Read every value below as a machine-learned estimate of what the stated method would give, not as a calculation or measurement. Some random noise has been added.

The value we adopt for the estimated HSE06 neutral complex binding energy of Pd on a host lattice site adjacent to Te on a host lattice site in germanium is 2.3 eV.
Based on estimated HSE06, the pairwise binding energy for the Ru-on-Zn substitution next to P at a site normally held by S in zinc-blende ZnS (remark: all defects neutral) is estimated at about 3.65 eV.
Q: What is the estimated HSE06 interstitial binding energy (relative to the existing neutral cluster and a distant neutral interstitial, positive if bound) for the Hf_i defect added to a monovacancy with three S substituted in its first shell in germanium? A: about 2.73 eV.
Entry for the Co(0001)/Ta-ended TaN(10-11) (tungsten carbide structure) junction incorporating 11.4 atoms/nm² of S (remark: this method has passed no lab check, and failed one on pairs that react): estimated r2SCAN+rVV10 work of adhesion (energy per area to part the interface into relaxed surfaces, leaving the impurity where the energy is lower) = 2.6 J/m².
The table lists the estimated r2SCAN dopant segregation energy (best interface site relative to the semiconductor interior, negative if the interface is preferred) for the In-on-Ge substitution at an interface site in the GdSi/Ge(001) stack (remark: an idealized interface) as -1.1 eV.
Method: estimated HSE06; property: neutral-pair binding energy (positive when the pair is more stable than its separate neutral parts); structure: a complex of an extra S atom on the monolayer and one Cr atom in place of a host Mo atom at nearest-neighbour separation in monolayer MoS2; value: about 0.9 eV.
Note that the estimated r2SCAN solute segregation energy (energy with the dopant at its preferred interface site less that with it in the semiconductor) for an extra S atom between lattice sites at the junction of VCoSi (relaxed from COD 8102916) and SiGe(110) (remark: an idealized interface) is -2.8 eV.
As for Na at an interstitial site sitting between the Hf3Ge2 film and the Si(001) surface (remark: an idealized interface), the interfacial segregation energy (energy at the preferred interface site, taking the semiconductor interior as zero) with estimated r2SCAN comes out at -1.3 eV.
The estimated r2SCAN functional places the bulk-to-interface transfer energy (dopant energy at the best interface site minus that in the semiconductor) for vanadium at an interstitial site at the interface between VN and Si(111) (remark: an idealized interface) at about -2.0 eV.
Evaluating the pairing energy (isolated neutral defects minus neutral pair, positive if bound) for rock-salt MgO with Nb occupying one Mg site sitting right next to the Mg vacancy with estimated HSE06 gives 5.90 eV.
As for the nearest-neighbour configuration of Si on the N sublattice and the Ti interstitial in bulk hexagonal BN, the binding energy (cost of moving the two defects far apart, all species neutral) with estimated HSE06 comes out at 4.25 eV.
Estimated HSE06 predicts the binding energy (drop in energy from two distant neutral defects to one neutral pair) for the Ni_Si substitutional defect adjacent to an extra Ta atom between lattice sites in Si (Fd-3m) to be about 2.68 eV.
For reference, the estimated r2SCAN work of separation for the Hf(0001)/anti-CdI2-type Ta2C(01-11) boundary decorated with a sheet density of 6.7e14 Mn atoms per cm² (remark: not checked against measurements) is 4.3 J/m2.
The segregation energy (final minus initial energy as the dopant leaves the semiconductor interior for the best interface site) for the PtSn (relaxed from COD 1539840)/Si(110) heterointerface hosting an interstitial Fe atom (remark: an idealized interface), according to estimated r2SCAN, is about -2.0 eV.
The segregation energy (negative when the best interface site is more stable than a site inside the semiconductor) obtained with estimated r2SCAN for a substitutional B atom at the interface of Ge(110) with an overlayer of PtSi (remark: an idealized interface) is about -0.5 eV.
Within the estimated r2SCAN+rVV10 approximation, the interfacial work of separation for Ru(0001)/CuAl2-type Ni2B(101) with 13.4 atoms of C per square nanometre between film and substrate (remark: this method has passed no lab check, and failed one on pairs that react) takes the value 3.99 J/m2.
We consider the nearest-neighbour configuration of a single Ta interstitial and Cl substituting for P in InP (F-43m), for which the estimated HSE06 neutral binding energy (referenced to the two isolated neutral defects, positive if pairing is favoured) is 0.77 eV.
Estimated complex binding energy (sum of the two neutral formation energies minus that of the neutral pair) for the nearest-neighbour pair of the S_i defect and the Ag_i defect in germanium (estimated HSE06): 0.83 eV.
